ML-r²SCAN gives NH4Sb4F13 [No. 82] a shear modulus of 9.2 GPa.